Machine-learning estimates, not calculations

- Ca(001) coating on Li2SiO3(100) (lithium metasilicate type): surrogate r2SCAN+rVV10 (remark: this method failed a lab check: a work of adhesion's change between two substrates) ideal work of separation 0.56 J m-2
- Pd(001) coating on Nb2O5(110) (B-type pentoxide type): surrogate r2SCAN+rVV10 (remark: this method failed a lab check: a work of adhesion's change between two substrates) ideal work of separation 1.17 J m-2
- Fd-3m ZrW2(100) on Cmc21 Cs2S3(010): surrogate r2SCAN+rVV10 (remark: this method failed a lab check: work of separation) ideal work of separation 2.57 J m-2
- Al(111) (Fm-3m) on TaNi3(010) (Pmmn): surrogate r2SCAN+rVV10 ideal work of separation 4.41 J m-2
- P6/mmm YSi2(10-10) on F-43m BeSe(100): surrogate r2SCAN+rVV10 (remark: this method failed a lab check: work of separation) ideal work of separation 0.54 J m-2
- TcP3(100) (Pnma) on ZnO(10-10) (P63mc): surrogate r2SCAN+rVV10 ideal work of separation 1.47 J m-2
- P63/mmc Ta3AlC2(0001) on Fm-3m Ba2MgWO6(110): surrogate r2SCAN+rVV10 (remark: this method failed a lab check: work of separation) ideal work of separation 1.87 J m-2
- TiC(100) (Fm-3m) on CuAlSe2(110) (I-42d): surrogate r2SCAN+rVV10 (remark: this method failed a lab check: work of separation) ideal work of separation 0.94 J m-2
- P63/mmc VP(10-10) on Pm-3m NdCd(100): surrogate r2SCAN+rVV10 ideal work of separation 2.54 J m-2
- LaCrO3(100) (Pnma) on Bi2GeO5(100) (Cmc21): surrogate r2SCAN+rVV10 ideal work of separation 2.19 J m-2
- ZrGe(001) (Pnma) on ScTe(10-13) (P63/mmc): surrogate r2SCAN+rVV10 ideal work of separation 1.66 J m-2
- Imm2 Cu2SnTe3(010) on Fm-3m MgS(100): surrogate r2SCAN+rVV10 (remark: this method failed a lab check: work of separation) ideal work of separation 0.27 J m-2
- Ir2P(100) (Fm-3m) on Bi2Al4O9(001) (Pbam): surrogate r2SCAN+rVV10 (remark: this method failed a lab check: work of separation) ideal work of separation 1.05 J m-2
- YF3(010) (Pnma) on CsH(100) (Fm-3m): surrogate r2SCAN+rVV10 ideal work of separation 0.28 J m-2
- BaSiO3(001) (P212121) on Ca2SnO4(010) (Pbam): surrogate r2SCAN+rVV10 ideal work of separation 1.53 J m-2
- Al(110) (Fm-3m) on La2O2Se(0001) (P-3m1): surrogate r2SCAN+rVV10 (remark: this method failed a lab check: work of separation) ideal work of separation 1.04 J m-2
- FePt(101) (P4/mmm) on W5Si3(101) (I4/mcm): surrogate r2SCAN+rVV10 ideal work of separation 4.3 J m-2
- Ni5Ge3(100) (C2) on Mg2NF(001) (I41/amd): surrogate r2SCAN+rVV10 (remark: this method failed a lab check: work of separation) ideal work of separation 1.56 J m-2
- F-43m AgI(110) on P63mc CdS(11-20): surrogate r2SCAN+rVV10 ideal work of separation 0.29 J m-2
- Pd3Sn(100) (Pm-3m) on Te(10-10) (P3121): surrogate r2SCAN+rVV10 (remark: this method failed a lab check: work of separation) ideal work of separation 2.2 J m-2
- Fm-3m Ni(111) on Fm-3m SnTe(110): surrogate r2SCAN+rVV10 (remark: this method failed a lab check: work of separation) ideal work of separation 1.75 J m-2
- Rh(111) on B-ended YB2(0001) (aluminium diboride structure): surrogate r2SCAN+rVV10 (remark: this method has passed no lab check, and failed one on pairs that react) ideal work of separation 5.91 J m-2
- Ti2O3(01-12) (R-3c) on WC(10-10) (P-6m2): surrogate r2SCAN+rVV10 ideal work of separation 3.04 J m-2
- NbN(100) (Fm-3m) on CaGa2As2(11-20) (R-3m): surrogate r2SCAN+rVV10 (remark: this method failed a lab check: work of separation) ideal work of separation 1.2 J m-2
- YGe3(010) (Cmcm) on ZrH2(101) (I4/mmm): surrogate r2SCAN+rVV10 ideal work of separation 2.18 J m-2
- I4/mcm Ta5Si3(101) on Pnma MoGe2(001): surrogate r2SCAN+rVV10 ideal work of separation 3.88 J m-2
- P-3m1 Ge2Sb2Te5(0001) on R-3 ZnGeO3(0001): surrogate r2SCAN+rVV10 ideal work of separation 0.42 J m-2
- Fm-3m Cu(111) on P-3m1 SrZn2As2(10-11): surrogate r2SCAN+rVV10 (remark: this method failed a lab check: work of separation) ideal work of separation 1.35 J m-2
- In(101) coating on HfO2(111) (baddeleyite structure): surrogate r2SCAN+rVV10 (remark: this method failed a lab check: a work of adhesion's change between two substrates) ideal work of separation 0.55 J m-2
- CaAg(111) (Cmcm) on HoTe(100) (Fm-3m): surrogate r2SCAN+rVV10 ideal work of separation 1.08 J m-2
- ZnSe(111)B (F-43m) on Sr2NI(0001) (R-3m): surrogate r2SCAN+rVV10 ideal work of separation 0.23 J m-2
- Pd(001) on Na2O(110) (antifluorite structure): surrogate r2SCAN+rVV10 (remark: this method failed a lab check: a work of adhesion's change between two substrates) ideal work of separation 1.48 J m-2